Formula; Symmetry; Case; Functional; Remark; Result
GaZn3Cu4La2; #115; -; ML-r2SCAN; -; energy of formation -0.29 eV per atom
WBe on an amorphous Al2O3 substrate; -; -; ML-r2SCAN; a learned potential made the glass; unrelaxed work of separation 2.50 J/m²
CuCdAsO4; Cmcm; Cd and As on each other's sites, charge: 0; ML-r2SCAN; -; energy to exchange two nearby atoms 3.89 eV
AlSr3LiSb2Se2; #14; -; ML-DD-r2SCANH with spin-orbit coupling; -; predicted band gap 1.71 eV
P42/mnm RuIn3(001) on P4/nmm WO3(001); -; -; ML-r2SCAN+rVV10 with HSE06 band edges; -; valence offset (film less substrate) 2.11 eV
As–Sb–Te–Se glass (27 at.% As, 4 at.% Sb, 46 at.% Te and 23 at.% Se); -; -; ML-r2SCAN+rVV10; a learned potential made the glass; Young's modulus 17.7 GPa
In0.34Zn0.33Sn0.29Al0.04Ox glass; -; -; ML-r2SCAN+rVV10; a learned potential made the glass; Young's modulus 111 GPa
VNi2Ga on BeTe(001); -; -; ML-r2SCAN; -; interface energy 0.91 J/m²
In2SiP2(0001); #194; -; ML-r2SCAN+rVV10; -; work function 4.08 eV
distrontium silicide; #62; Li replacing Sr (LiSr); ML-HSE06; further charges may be stable; transition level above valence band (0/-1) 0.01 eV
CdxMg1−xS (x = 0.75)/ZnxCd1−xSe (x = 0.5) interface (substrate: MgS(001)); -; -; ML-HSE06 with spin–orbit coupling; this method failed a lab check; electron barrier from the first layer into the second 0.01 eV
Pr3Cu4Sn4; Immm; (100) surface; ML-r2SCAN; -; work function 3.89 eV
trigonal TiTe2 (0001)/rhombohedral Al4C3 (0001) stack; -; -; ML-r2SCAN+rVV10; this method failed a lab check; work of separation 0.47 J/m²
Sc13Sb4C2Se3S4(21-34); #148; -; an ML model of the study of adsorption in HSE06+D4 (starting from r2SCAN's structures); -; adsorption energy of OH by HSE06+D4 -1.91 eV
Ga7Gd24BO48; #8; Al replacing Gd (AlGd), in the growth that favours it most; ML-r2SCAN with HSE06 band edges; further charges may be stable; formation energy with Fermi level in mid gap 1.56 eV
amorphous Ti72As28 oxide; -; -; ML-r2SCAN; a learned potential made the glass; formation energy -2.53 eV/atom
Cr2Rb3Cs3Br12; #141; -; ML-r2SCAN+U+rVV10; -; hole mass 7.2 m_e
P6322 BaAl2O4(0001) on F-43m AlSb(111)A, fit 2; -; -; ML-r2SCAN+rVV10 with HSE06 band edges; -; valence offset (film less substrate) -3.79 eV
Ga4Sr3Ba3Ge6; #157; -; ML-r2SCAN; -; plasma frequency 1.72 eV
Ba5Sb2Te2; #12; -; ML-r2SCAN, averaged at 300 K, over all directions; -; mean hole mass 1.63 mₑ
barium oxide glass; -; -; ML-r2SCAN+rVV10; a learned potential made the glass; density 5.54 g/cm³
TiCoBi2O6; #12; at 300 K; ML-r2SCAN+U; -; isotopically pure lattice thermal conductivity 1.86 W/(m K)
CsFrS; #166; -; ML-rev-vdW-DF2; -; predicted band gap 1.59 eV
NaSbO3/SrSn0.75Ti0.25O3 on BiAl0.5Sc0.5O3(001); -; -; an ML model of a dielectric-dependent hybrid with spin–orbit coupling; this method failed a lab check; hole barrier from the first layer into the second -0.48 eV
CoGaNbS5; P-3m1; (0001) surface; ML-RPBE; -; adsorption energy of S by RPBE 1.25 eV
Pr2NaKS4; #160; -; ML-r2SCAN; -; shear modulus 24.5 GPa
C22H28N4O6; P-1; (102) surface, from the bulk band edges; ML-HSE06; -; ionization potential 6.00 eV
Cr4GaCuO8; #216; Ga–Cu antisite pair, charge: 0; ML-r2SCAN+rVV10; -; energy to exchange two nearby atoms 1.17 eV
PtTe/single-layer HfS2; -; -; ML-r2SCAN+rVV10 with HSE06 band edges; this method failed a lab check; electron barrier 0.28 eV
Ba0.5Sr0.5Zr0.25Sn0.75O3/LaScO3 interface (substrate: BaHf0.25Ti0.75O3(001)); -; -; an ML model of a dielectric-dependent hybrid with spin–orbit coupling; this method failed a lab check; electron barrier from the first layer into the second 1.68 eV
film of tetragonal MoB (001) on rhombohedral Bi2Te2Se (0001); -; -; ML-r2SCAN+rVV10 with HSE06 band edges; this method failed a lab check; electron barrier -0.82 eV
Hg8AgCo3Y4Te16(105); #121; -; ML-r2SCAN+rVV10; -; ionization potential 5.02 eV